Estimates, from a fitted model

Each compound, then its ML-estimated highest optical phonon frequency [wavenumbers]
CuHSe2: 1443
C14I3Se4: 1859
FeH1.7Mg: 1165
Mg1.7Fe0.3SiO4: 995
Si4Ni3Te16 (C2/m): 395
TbFe3(YbO3)4: 674
manganese disilicide (MnSi2) (Pnma): 487
W12In3Ge4 (I-43d): 300
Mn4Ge2H2O9: 1706
Lu0.5Nd0.5TaO4: 839
Cs2Zn3Cd8Si3As12: 393
HfFN: 710
Al2PtSi3: 429
Ba3Ga3As5: 258
F2: 1108
Ba7Al5Si3H17: 1357
Ba2ScFeO5: 724
Pd2MnWO6: 785
La4EuGa3O12: 710
SrBaVO4Cl: 875
Mg2Sb2O7: 855
Sm2PdCoO6: 618
K3Au2Cl9: 342
Ta4CoP: 392
iodine trifluoride (IF3): 601
Si2H10P6O7: 2799
Sc0.41Au0.59BiO3: 672
PrPtAs: 196
CuYbF5: 606
Lu4RuBr4: 237
NaB: 953
Rb3ScBr6: 234